Machine-learning estimates for known or invented materials (not calculations):

La6Sn2AsMn3 (space group C2/m) was studied in ML-r2SCAN+rVV10, where its least unscreened plasma energy over polarisations equals 1.03 eV.
Within ML-r2SCAN+rVV10, Ta5NbTe12 (space group C2/m, #12) is found to have a least unscreened plasma energy over polarisations of 1.17 eV.
Ca2Pt3ZnSi4 (space group P-4m2, #115) was studied in ML-r2SCAN meta-GGA, where its least unscreened plasma energy over polarisations equals 4.06 eV.
DyNi2InSi (space group P4/nmm, #129) was studied in ML-r2SCAN meta-GGA, where its least unscreened plasma energy over polarisations equals 4.18 eV.
CoTa2Se5 (space group Cmcm, #63) was studied in ML-r2SCAN+rVV10, where its least unscreened plasma energy over polarisations equals 0.33 eV.
Within ML-r2SCAN meta-GGA, YPd7Cu5 (space group Imm2, #44) is found to have a least unscreened plasma energy over polarisations of 3.76 eV.
Mg4CoGa3 (space group Pmm2, #25) was studied in ML-r2SCAN meta-GGA, where its least unscreened plasma energy over polarisations equals 2.79 eV.
Al6Cu4GeAu3 (space group P-4m2, #115) was studied in ML-r2SCAN meta-GGA, where its least unscreened plasma energy over polarisations equals 5.31 eV.